Properties predicted by machine learning for possibly hypothetical materials.

We ran ML-r2SCAN+rVV10 on melt-quenched amorphous Ga₂₈P₃₇Se₃₅ (remark: a learned potential made the glass) and found that its E_form is -0.38 eV per atom. We ran ML-r2SCAN+rVV10 on amorphous Sb22Te78 (remark: a learned potential made the glass) and found that its E_form is 0.06 eV per atom. We ran ML-r2SCAN+rVV10 on melt-quenched amorphous Si₀.₉₄Sr₀.₀₆O₁.₉₄ (remark: a learned potential made the glass) and found that its E_form is -3.00 eV per atom. When amorphous Co58B27Cr6P9 is calculated with ML-r2SCAN (remark: a learned potential made the glass), the E_form is -0.08 eV per atom. When melt-quenched amorphous B₂₉C₅₃N₁₈ (density 1.874 g/cm³) is calculated with ML-r2SCAN+rVV10 (remark: a learned potential made the glass), the E_form is 0.03 eV per atom. When melt-quenched amorphous B₀.₄₄Si₀.₃₂Li₀.₂₄O₁.₄₂ is calculated with ML-r2SCAN+rVV10 (remark: a learned potential made the glass), the E_form is -2.69 eV per atom. When melt-quenched amorphous B₅₈Co₃₄Ni₈ is calculated with ML-r2SCAN (remark: a learned potential made the glass), the E_form is -0.03 eV per atom. We ran ML-r2SCAN+rVV10 on amorphous Hf81B19 oxide (remark: a learned potential made the glass) and found that its E_form is -3.54 eV per atom. We ran ML-r2SCAN+rVV10 on melt-quenched amorphous Y₀.₆₆Hf₀.₁₉B₀.₁₅O₁.₅₉₅ (remark: a learned potential made the glass) and found that its E_form is -3.67 eV per atom. When a-Fe₈₅Mo₄Nb₁₁ is calculated with ML-r2SCAN (remark: a learned potential made the glass), the E_form is 0.17 eV per atom. When melt-quenched amorphous BInOxNy (B:In = 73:27, O:N = 70:30) is calculated with ML-r2SCAN+rVV10 (remark: a learned potential made the glass), the E_form is -1.82 eV per atom. We ran ML-r2SCAN+rVV10 on melt-quenched amorphous B–C–H (36 at.% B, 32 at.% C and 32 at.% H, density 2.397 g/cm³) (remark: a learned potential made the glass) and found that its E_form is 0.28 eV per atom.